Estimated by a model fitted to DFT

Pm-3n Nb3Sn (110) grown on P2/c GdTaO4 (010); ML-r²SCAN+rVV10 (remark: this method failed a lab check: work of separation); separation work: 1.69 J/m²
Pnma NiGe (101) grown on P6/mmm YSi2 (10-10); ML-r²SCAN+rVV10; separation work: 2.41 J/m²
Fm-3m Al (111) grown on Fm-3m PbS (111); ML-r²SCAN+rVV10 (remark: this method failed a lab check: work of separation); separation work: 0.46 J/m²
Pb (111) on top of LaOBr (001); ML-r²SCAN+rVV10 (remark: this method failed a lab check: a work of adhesion's change between two substrates); ideal work of separation (W_sep): 0.29 J/m²
P-3m1 Ti2O (0001) grown on I4/mmm TiGa3 (112); ML-r²SCAN+rVV10; separation work: 3.72 J/m²
Fm-3m Au (100) grown on Pm-3m Fe4N (100); ML-r²SCAN+rVV10; separation work: 3.9 J/m²
C2/m Nb6C5 (11-1) grown on P42/mnm TiO2 (100); ML-r²SCAN+rVV10 (remark: this method failed a lab check: work of separation); separation work: 1.96 J/m²
R-3m Ba2NF (0001) grown on P63/mmc TlInS2 (0001); ML-r²SCAN+rVV10; separation work: 0.39 J/m²
Fd-3m LaPt2 (110) grown on Pnnm CrB4 (101); ML-r²SCAN+rVV10; separation work: 2.94 J/m²
Pm-3n Nb3Pt (100) grown on I4/mmm Na4OI2 (001); ML-r²SCAN+rVV10 (remark: this method failed a lab check: work of separation); separation work: 0.64 J/m²
Pnna BiNbO4 (010) grown on R-3 CaPtF6 (01-12); ML-r²SCAN+rVV10; separation work: 0.28 J/m²
Fm-3m Al(110) on Fm-3m SnF3(110); ML-r²SCAN+rVV10 (remark: this method failed a lab check: work of separation); separation work: 1.78 J/m²